# Neural-network predictions for real and hypothetical materials (not simulated directly)

Crystal & Space group & Theory & Remark & Result \\
\hline
61.1SiO$_{2}$-27.8ZnO-11.1B$_{2}$O$_{3}$ glass (mol%) & - & ML-r²SCAN with HSE06's shift & a learned potential made the glass; this method failed a lab check & estimated optical gap E$_{opt}$ from Tauc extrapolation 5.1 eV \\
CsBi(SeO3)2 & Cmm2 & ML-r2SCAN & - & estimated bandgap energy 3.9 eV \\